Rough figures, taken from calculations and perturbed at random

monoclinic ZrO2, single N atom replacing O paired with substitutional Ta on the Zr site at nearest-neighbour distance
functional: approximate HSE06
remark: N_O–Ta_Zr(+8) may not be converged; N_O–Ta_Zr(+6) may not be converged
+8/+6 level, VBM-referenced: 0.33 eV

HfO2 (space group Pca21), substitutional N on the O sublattice next to Ta on the Hf site
functional: approximate HSE06
remark: some electrons of N_O–Ta_Hf(-8) may be the host's own; N_O–Ta_Hf(-8) may not be converged; some electrons of Ta_Hf(-5) may be the host's own; Ta_Hf(-5) may not be converged
pair binding energy for a Fermi level at the conduction band's bottom: -0.61 eV

wurtzite GaN, Cd on Ga's site next to interstitial H
functional: approximate HSE06
equilibrium binding energy at the valence band's top: 0.74 eV

alpha-quartz SiO2 (space group P3221), F on O's site next to Mg on Si's site
functional: approximate HSE06
defect-pair binding energy for F_O(+1) + Mg_Si(-2) → F_O–Mg_Si(-1): 4.45 eV

4H-SiC, magnesium substituting for silicon next to magnesium at a silicon site
functional: approximate HSE06
remark: Mg_Si–Mg_Si(-4) may not be converged; Mg_Si–Mg_Si can rearrange into a lower defect
binding energy of the pair in charge state -4: -2.02 eV

zinc-blende GaAs, N_As substitutional defect directly beside the O_As substitutional defect
functional: approximate HSE06
binding energy associated with N_As(0) + O_As(+1) → N_As–O_As(+1): 0.33 eV

hexagonal GeO2, F on O's site next to Y on Ge's site
functional: approximate HSE06
transition level above valence band (0/-2): 5.05 eV

wurtzite AlN, complex of substitutional Zn on the Al sublattice and a V_Al vacancy
functional: approximate HSE06
remark: Zn_Al–v_Al(+1) can rearrange into a lower defect; Zn_Al–v_Al can rearrange into a lower defect
transition level above valence band (+1/0): 0.61 eV